Calculated results with some random noise added

Calculations on Ni migration by the interstitial mechanism in SnO2 (P42/mnm) (rutile, charge +2, unpaired electrons: 2) with approximate r2SCAN (remark: By the program's test, r2SCAN's top is a crossing of two electronic states, and not a smooth saddle) yield a kinetic barrier to long-range diffusion (along [0 0 1]) of 0.5 eV.
Calculations on vacancy-mediated N_O (V_O partner), q = -1 in hafnon, HfSiO4 with approximate HSE06 (remark: At the highest saddle the closed shell isn't the lowest electronic state) yield a migration energy (along [0 1 0]) of 4.18 eV.
With approximate r2SCAN, we obtain for mobile interstitial Sn with charge +2 in cubic BN a long-range migration barrier (in all three dimensions) of 7.2 eV.
Calculations on interstitial arsenic diffusion in Sc2O3 (Ia-3) (bixbyite, charge -1) with approximate r2SCAN yield a migration energy (in all three dimensions) of 1.83 eV.
Calculations on the +4 state of the Ru interstitial in LiTaO3 (R3c) (rhombohedral, unpaired electrons: 2) with approximate r2SCAN (remark: In r2SCAN the search met a form with two or more host atoms on other elements' sites, 1.9 eV under the path's top) yield a kinetic barrier to long-range diffusion (in all three dimensions) of 3.66 eV.
Calculations on Hf on interstitial sites with charge +4 in CaF2 (Fm-3m) (fluorite-type) with approximate r2SCAN (remark: 3 of the search's elastic bands or relaxations gave no result, which could hide a lower path; In r2SCAN a form with the displaced host atom further from the guest, or the host further rearranged, lies up to 0.7 eV below the lowest compact form; The r2SCAN search in 324 sites also met a path whose top is at only about 2.3 eV) yield a migration enthalpy (in all three dimensions) of 2.79 eV.
Calculations on diffusing Sb interstitials [+5] in crystalline InGaZnO4, with Ga and Zn ordered in rows with approximate r2SCAN (remark: In r2SCAN a form with the displaced host atom further from the guest, or the host further rearranged, lies up to 0.8 eV below the lowest compact form; The lowest form's or the saddle's largest moves, in the smaller cell and then in HSE06, add up to over 0.8 Å, so HSE06's value is less sure) yield a migration enthalpy (along [0 1 0]) of 2.3 eV.
Calculations on interstitially diffusing P with charge -1 in AlN (P63mc) (wurtzite) with approximate r2SCAN yield a migration barrier (in all three dimensions) of 1.46 eV.
With approximate HSE06, we obtain for mobile interstitial Cu in charge state +1 in HfO2 (P21/c) (monoclinic) a migration barrier (within the (1 0 0) plane) of 1.82 eV.
With approximate r2SCAN, we obtain for Cu interstitial carrying total charge +1 in 3C-SiC a migration barrier (in all three dimensions) of 1.74 eV.
With approximate r2SCAN, we obtain for indium migration by the interstitial mechanism in GaP (F-43m) (zinc-blende, charge +1) a migration barrier (in all three dimensions) of 1.5 eV.
Calculations on interstitially diffusing Mo carrying total charge 0 in zinc-blende GaAs with approximate HSE06 (remark: If the spin changes on the way, to 4 unpaired electrons, the barrier in r2SCAN could be as low as 1.26 eV; If the spin changes on the way, to 4 unpaired electrons, the barrier in HSE06 could be as low as 1.27 eV; If the spin changes on the way, to 2 unpaired electrons, the barrier in r2SCAN in the smaller cell could be as low as 1.69 eV) yield a migration enthalpy (in all three dimensions) of 2.17 eV.
With approximate HSE06, we obtain for C(i) with charge -2 in monoclinic ZrO2 a diffusion barrier (within the (1 0 0) plane) of 2.22 eV.
Calculations on Au interstitial with charge +1 in rhombohedral YOF with approximate r2SCAN yield a long-range migration barrier (within the (0 0 1) plane) of 1.23 eV.
Calculations on diffusing F interstitials, q = -1 in Ge (diamond-cubic) with approximate HSE06 yield an energy barrier for diffusion (excluding formation) (in all three dimensions) of 0.97 eV.
With approximate r2SCAN, we obtain for interstitial Cu [+1] in rutile GeO2 a migration barrier (along [0 0 1]) of 0.27 eV.
With approximate r2SCAN, we obtain for the Mn interstitial in the +3 charge state in SrTiO3 (I4/mcm) (tetragonal, unpaired electrons: 4) a long-range migration barrier (in all three dimensions) of 2.07 eV.
Calculations on In migration by the interstitial mechanism in Y3Al5O12 (Ia-3d) (garnet, charge +1) with approximate HSE06 yield a rate-limiting migration barrier (in all three dimensions) of 0.74 eV.
With approximate r2SCAN, we obtain for the N interstitial carrying total charge 0 in zinc-blende AlAs (unpaired electrons: 1) a kinetic barrier to long-range diffusion (in all three dimensions) of 1.75 eV.
Calculations on the Ta interstitial with charge +4 in zinc-blende InP (unpaired electrons: 1) with approximate r2SCAN yield a rate-limiting migration barrier (in all three dimensions) of 2.12 eV.
With approximate r2SCAN, we obtain for Mg on the Ni site paired with a Ni vacancy in Ni (fcc) a migration energy (in all three dimensions) of 1.47 eV.
With approximate r2SCAN, we obtain for the interstitial N atom [-1] in θ-Al2O3 a migration barrier (along [0 1 0]) of 0.78 eV.
With approximate r2SCAN, we obtain for Ge_W–V_W pair in W (bcc) a rate-limiting migration barrier (in all three dimensions) of 2.76 eV.
Calculations on interstitial H atoms in fluorite-type CoSi2 with approximate r2SCAN yield a hopping barrier for long-range diffusion (in all three dimensions) of 0.29 eV.